Ni2Si3Te2O12 in Fdd2; ML-r²SCAN; estimated electronic band gap 3.0 eV
cubic silver(111) grown on orthorhombic calcium hydride (100); ML-r2SCAN+rVV10 (remark: this method failed a lab check); work per unit area to separate the interface into two free surfaces 1.0 J/m2
GaAs1−xSbx (x = 0.6875)/gallium arsenide interface, strained to Ge (110); ML-HSE06 + spin-orbit coupling (remark: this method failed a lab check); Ec(second layer) - Ec(first layer) 0.0 eV
Pd2Mg in Imma, neutral magnesium-site vacancy, Mg-rich; ML-r²SCAN; defect formation enthalpy ΔHf 2.7 eV
LiFr2Sb in Cmcm; ML-r2SCAN+rVV10; CBM effective mass 0.18 m_0
EuRh2 in Fd-3m, (111) surface; ML-r²SCAN; work function φ 2.6 eV
Ac2CeK3Se6 in C2/m; ML-r2SCAN+rVV10; mh* 47 m_0
AlAs1−xSbx (x = 0.4375)/GaAs1−xSbx (x = 0.6875) interface, strained to InP (001); ML-HSE06 + spin-orbit coupling (remark: this method failed a lab check); Ev(first layer) - Ev(second layer) -0.7 eV
AlCo on amorphous SiO2; ML-r²SCAN (remark: a learned potential made the glass); ideal work of separation with unrelaxed surfaces 0.7 J/m2
TeMoWSe in P63/mmc, (10-12) surface; ML-r²SCAN; surface energy σ 0.2 J/m2
AlTi2Se in R3m; ML-r²SCAN; resistivity ρ at 300 K 34 micro-ohm cm
AlGaCaSe4 in P4/nbm, neutral aluminum-site vacancy, Al-rich; ML-r2SCAN+rVV10; defect formation enthalpy ΔHf 5.0 eV
rhombohedral barium hexafluorostannate (01-12) grown on hexagonal zinc oxide (10-10); ML-r2SCAN+rVV10 (remark: this method failed a lab check); work per unit area to separate the interface into two free surfaces 0.8 J/m2
Rh(001) on TaC(001) (rock salt structure); ML-r2SCAN+rVV10 (remark: this method failed a lab check); reversible work per unit area to separate the interface into two free surfaces 4.1 J/m2
crystalline Ti3AlC4 gate electrode on a-HfO2; ML-r²SCAN (remark: a learned potential made the glass); ideal work of separation with unrelaxed surfaces 3.6 J/m2
GaInSe3 in R-3, selenium-site vacancy; ML-HSE (remark: further charges may be stable); charge-state transition level (+1/0) referenced to the VBM 1.2 eV